crystal & functional & remark & result \\
\hline
R-3m CaCN2(11-20) on P3121 GaPO4(10-10) & ML-r²SCAN+rVV10 & this method failed a lab check & work of separation W$_{sep}$ 0.98 J/m2 \\
SiO$_{2}$-B$_{2}$O$_{3}$-P$_{2}$O$_{5}$-GeO$_{2}$ glass (17.2 mol% B$_{2}$O$_{3}$, 7.4 mol% GeO$_{2}$ and 5.5 mol% P$_{2}$O$_{5}$, balance SiO$_{2}$) & ML-r²SCAN+rVV10 & a learned potential made the glass & material density 2.24 g/cm³ \\